Machine-learning estimates, not calculations

{"formula": "hexagonal La2O3", "case": "interstitial Cu atom and the Si-on-La substitution side by side", "xc": "surrogate HSE06", "remark": "shallow levels aren't counted", "transition level above valence band (+4/+3) [eV]": 0.54}
{"formula": "monoclinic ZrO2", "case": "As_O substitution next to substitutional In on the Zr sublattice", "xc": "ML-HSE06", "remark": "shallow levels aren't counted", "+4/+2 level, VBM-referenced [eV]": 2.05}
{"formula": "α-quartz SiO2", "sg": "P3221", "case": "C at a site normally held by O in the first coordination shell of a single Sr atom replacing Si", "xc": "ML-predicted HSE06", "remark": "shallow levels aren't counted", "-3/-4 thermodynamic level (from VBM) [eV]": 6.8}
{"formula": "ferroelectric orthorhombic HfO2", "case": "Ta on Hf's site next to interstitial Li", "xc": "ML-estimated HSE06", "remark": "shallow levels aren't counted", "E(-2/-3) − E_VBM [eV]": 5.22}
{"formula": "SiGe, ordered as zinc blende (the real alloy is random)", "case": "vacancy left by a missing Ge atom with substitutional O on the Ge site as its nearest neighbour", "xc": "estimated HSE06", "remark": "shallow levels aren't counted", "-1/-2 charge-state transition energy above the VBM [eV]": 1}
{"formula": "bulk 2H-MoS2", "case": "Te at a S site paired with a H atom at an interstitial site", "xc": "surrogate HSE06", "remark": "shallow levels aren't counted", "0/-1 ionization level above the VBM [eV]": 1.1}
{"formula": "diamond (C)", "case": "interstitial H next to an extra, interstitial Li atom", "xc": "estimated HSE06", "remark": "shallow levels aren't counted", "ε(+2/+1) above the valence band maximum [eV]": 0.16}
{"formula": "wurtzite GaN", "case": "Cd on Ga's site next to interstitial C", "xc": "surrogate HSE06", "remark": "shallow levels aren't counted", "transition level above valence band (0/-1) [eV]": 2.47}